{"compound": "ML PbI2 on a PdTe2 electrode", "method": "ML-r2SCAN+rVV10 with HSE06 band edges", "remark": "this method failed a lab check", "φ_Bn [eV]": 0.51}
{"compound": "calcium iridium oxide CaIr2O6", "space_group": "P-31m, trigonal", "method": "ML-DFT (r2SCAN)", "remark": "without LO-TO splitting", "highest Γ-point phonon frequency [cm^-1]": 663}
{"compound": "Br2Hg3Te2", "space_group": "I213, cubic", "system": "at 300 K", "method": "ML-r2SCAN+rVV10", "lattice thermal conductivity without isotope scattering [W/m·K]": 0.38}
{"compound": "interface of BaHf0.75Zr0.25O3 with Pb0.5Sr0.5TiO3, strained to PbHfO3 (001)", "method": "an ML model of a dielectric-dependent hybrid with spin–orbit coupling", "remark": "this method failed a lab check", "conduction band lineup (Sr0.5Pb0.5TiO3 measured from BaZr0.25Hf0.75O3) [eV]": -1.82}
{"compound": "Th3GeTeH6Se3", "space_group": "Cc", "method": "ML-hybrid DFT (HSE06)", "estimated VBM–CBM gap [eV]": 2.02}
{"compound": "interface of InP0.875As0.125 with Al0.5625In0.4375Sb, strained to In0.75Al0.25Sb (001)", "method": "ML-HSE06 with spin–orbit coupling", "remark": "this method failed a lab check", "conduction band lineup (In0.4375Al0.5625Sb measured from InAs0.125P0.875) [eV]": 1.03}
{"compound": "Ru2B3 on GaAs(001)", "method": "ML-DFT (r2SCAN)", "interface energy E_int [J m-2]": 1.44}
{"compound": "Ba-Ga-Rh compound BaGa2Rh3", "space_group": "P42/m, tetragonal", "method": "ML-r2SCAN, from the Fermi surface", "directionally averaged Drude plasma energy [eV]": 3.25}
{"compound": "W", "space_group": "P63/mmc", "system": "dilute P solute", "method": "ML-DFT (r2SCAN)", "solution energy referenced to the solute's elemental chemical potential [eV]": 1.14}
{"compound": "BaHf2Mg4Nb16Zn", "space_group": "Pmma, orthorhombic", "method": "ML-DFT (r2SCAN)", "estimated VBM–CBM gap [eV]": 0.00}
{"compound": "barium gallium arsenide Ba3Ga3As5", "space_group": "P-1, triclinic", "method": "ML-DFT (r2SCAN)", "conduction-band effective mass [m_e]": 0.69}
{"compound": "Ge3Mg2O8", "space_group": "C2/m, monoclinic", "system": "Br_O, in the growth that favours it most", "method": "ML-r2SCAN with HSE06 band edges", "remark": "further charges may be stable", "defect formation energy E^f for a mid-gap Fermi level [eV]": 1.90}
{"compound": "Co5NiRu3SiZr", "space_group": "C2/m, monoclinic", "method": "ML-r2SCAN, quasi-harmonic to first order", "r²SCAN orientation-averaged coefficient of linear thermal expansion at 300 K [ppm/K]": 9.5}
{"compound": "Ba3Zn2CuGe3", "space_group": "P-3m1", "system": "(0001) surface", "method": "ML-DFT (r2SCAN)", "E_vac − E_F [eV]": 1.54}
{"compound": "FN3Ta2 (101)", "space_group": "P-1, triclinic", "method": "ML-r2SCAN+U+rVV10", "surface formation energy [J m-2]": 1.28}
{"compound": "a-Ge9P34Te57", "method": "ML-r2SCAN with HSE06's shift", "remark": "a learned potential made the glass; this method failed a lab check", "estimated band gap energy by the Tauc method [eV]": 0.59}
{"compound": "indium tin telluride In2Sn4Te", "space_group": "P-3m1, trigonal", "system": "(12-31) facet", "method": "ML-r2SCAN+D4", "surface formation energy [J m-2]": 0.49}
{"compound": "interface of Ga0.75In0.25As with In0.6875Al0.3125As0.5P0.5, strained to InP (001)", "method": "ML-HSE06 with spin–orbit coupling", "remark": "this method failed a lab check", "conduction band lineup (In0.6875Al0.3125As0.5P0.5 measured from In0.25Ga0.75As) [eV]": 0.43}
{"compound": "PdPtSc4Si6", "space_group": "R-3m, rhombohedral", "method": "ML-DFT (r2SCAN)", "plasma energy [eV]": 2.92}
{"compound": "Hf5Cu6In", "space_group": "Immm", "method": "ML-DFT (r2SCAN)", "estimated VBM–CBM gap [eV]": 0.00}
{"compound": "CuCrGeS4", "space_group": "P1", "method": "ML-hybrid DFT (HSE06)", "high-frequency dielectric constant ε_∞": 8.4}
{"compound": "thulium nickel germanide Tm2NiGe6", "space_group": "Fmmm, orthorhombic", "method": "ML-DFT (r2SCAN)", "remark": "4f levels left out", "estimated VBM–CBM gap [eV]": 0.00}
{"compound": "a-As12In40S30Te18", "method": "ML-r2SCAN+rVV10", "remark": "a learned potential made the glass", "elastic modulus [GPa]": 35.8}
{"compound": "Nb-Rh-Ir compound Nb2RhIr9", "space_group": "P4/mmm, tetragonal", "system": "(103) facet", "method": "ML-DFT (r2SCAN)", "E_vac − E_F [eV]": 4.93}
{"compound": "Sr3Mg2ZnGe6P12", "space_group": "Ccce", "method": "ML-r2SCANh", "remark": "without LO-TO splitting", "highest Γ-point phonon frequency [cm^-1]": 423}
{"compound": "Hf-Rh-Ga compound Hf3RhGa5", "space_group": "P-62m, hexagonal", "method": "ML-DFT (r2SCAN)", "K_0 [GPa]": 143}
{"compound": "Mg-Pd-Pt-In compound Mg3Pd2PtIn3", "space_group": "P-62m, hexagonal", "method": "ML-r2SCAN+rVV10", "K_0 [GPa]": 96}
{"compound": "amorphous Al0.8Ga0.2O1.29N0.14 on GaN", "method": "ML-r2SCAN with hybrid band edges", "remark": "a learned potential made the glass; this method failed a lab check", "conduction band offset (CBO, Al0.8Ga0.2O1.29N0.14 minus GaN) [eV]": 1.82}
{"compound": "AgIn4Li5Sc2Te12 (051)", "space_group": "C2, monoclinic", "method": "ML-DFT (r2SCAN)", "surface formation energy [J m-2]": 0.34}
{"compound": "Bi12O20Si (301)", "space_group": "I23, cubic", "system": "from the bulk band edges", "method": "ML-hybrid DFT (HSE06)", "IP [eV]": 6.01}
{"compound": "scandium iridium sulfide Sc3IrS6", "space_group": "P-31m, trigonal", "method": "an ML model of an optimally tuned hybrid with spin-orbit coupling", "estimated VBM–CBM gap [eV]": 1.97}
{"compound": "magnesium scandium oxide MgSc2O4", "space_group": "Cmcm, orthorhombic", "system": "(130) facet, from the bulk band edges", "method": "ML-hybrid DFT (HSE06)", "IP [eV]": 6.12}